ML-r²SCAN predicts that the scandium gold carbide Sc4AuC2 (Cmcm) has a plasma frequency of 2.29 eV. ML-r2SCAN+rVV10 with HSE06 band edges gives sinoite-structured Si2N2O(010) with a Ru(0001) overlayer an electron barrier of 4.25 eV. an ML model of a dielectric-dependent hybrid+SOC gives the PbHfO3/LaSc0.5Al0.5O3 heterojunction grown on Ba0.5Pb0.5Zr0.5Ti0.5O3(001) (remark: this method failed a lab check) an electron barrier from the first layer into the second of 2.14 eV. ML-r2SCAN+rVV10 predicts that TiAl(101) on ScN(001) (rock salt structure) (remark: this method failed a lab check) has a work of separation of 1.60 J/m². ML-r²SCAN gives the holmium rhodium sulfide Ho4Rh6S19 (I23) a plasma frequency of 1.21 eV. ML-r2SCAN+rVV10 with HSE06 band edges predicts that rutile-structured MgF2(101) with a Ga(010) overlayer has an electron barrier of 3.36 eV. ML-r²SCAN predicts that H solute in Ru at 600 K has a free energy of segregation to grain boundaries of -0.50 eV. ML-r2SCAN+U gives MgCoSeO6 (Cc) a mean electron mass of 10.4 m_e. ML-HSE06 predicts that the sodium iron rhodium oxide Na3Fe2RhO6 (C2/m) has a predicted band gap of 2.85 eV. ML-r²SCAN predicts that the (21-30) intermetallic CuSrSn6 surface (P-6m2) has a work function of 3.73 eV. ML-r2SCAN+U+rVV10 gives (NH4)2Ge3(P2O7)2·2H2O (P21/c) a mean electron mass of 0.65 m_e. ML-r²SCAN gives the scandium protactinium gallium germanide ScPaGaGe3 (C2/m) a bulk modulus of 93 GPa. ML-HSE06 predicts that the H interstitial (H_i) in Ga3O3(PO4) (R3m) (remark: further charges may be stable) has a transition level above valence band (+1/0) of 5.05 eV. ML-r²SCAN gives Mg2Ir5B2Sb (P4/mbm) an energy of formation of -0.42 eV/atom. ML-r2SCAN+rVV10 with HSE06 band edges gives rhombohedral KLaO2(10-14)/monoclinic LaVO4(010), coincidence cell 3 a valence offset (film less substrate) of 1.99 eV. ML-r2SCAN+rVV10 with HSE06 band edges predicts that Tl(0001) on CaWO4(001) (scheelite structure) has an electron barrier of 0.81 eV.